Neural-network predictions (not first-principles results).

AlVS2 [R-3m] by ML-r²SCAN → L* value 68.3
Mg6ZrIn2 [R-3m, No. 166] by ML-r²SCAN → L* value 84.1
Bi2CuSn4 [Amm2, No. 38] by ML-r²SCAN → L* value 89.0
Pd2Ni3Ga [P63/mmc] by ML-r²SCAN → L* value 83.5
Ca2Y9Sn9Pt4 [Cmcm] by ML-r²SCAN → L* value 74.6
Nb2Pd3CuGe4 [P-4m2] by ML-r²SCAN → L* value 77.9
YbHfZn4Ga5 [P-1, No. 2] by ML-r²SCAN → L* value 82.6
Y4Sc2In3Bi12 [P4, No. 75] by ML-r²SCAN → L* value 82.3
MoNi4Ru [C2/m, No. 12] by ML-r²SCAN → L* value 86.4
Sr2HfMnAl3 [P2/m, No. 10] by ML-r²SCAN → L* value 76.4
Fe3Co4Ni6Pd2Rh9 [P2_1/m, No. 11] by ML-r²SCAN → L* value 85.3
La4Ga3Ag [Aea2] by ML-r²SCAN → L* value 79.5
Mn8Cu3SbPt20 [P4/mmm] by ML-r²SCAN → L* value 82.0
Y2Ga2Si [C2/m, No. 12] by ML-r²SCAN → L* value 74.5
ScCa11 [P6/mmm, No. 191] by ML-r²SCAN → L* value 88.9
Ca2Ga2Fe3Ni15Rh10 [Pnc2, No. 30] by ML-r²SCAN → L* value 83.2
CaIn4Ga8 [I4/mmm, No. 139] by ML-r²SCAN → L* value 93.4
CaMgZn4Al2 [R-3m, No. 166] by ML-r²SCAN → L* value 87.6
Ti2Pd3Au4 [I-4, No. 82] by ML-r²SCAN → L* value 80.2
CaAg3As2 [C2/m] by ML-r²SCAN → L* value 71.7
Sc8PdAg2 [C2/m, No. 12] by ML-r²SCAN → L* value 75.8
TiAl2Ge [I4/mmm, No. 139] by ML-r²SCAN → L* value 81.1
Sc2GaCu7Pd3 [P-62m] by ML-r²SCAN → L* value 78.9
Al4CAu5 [C2/m, No. 12] by ML-r²SCAN → L* value 80.2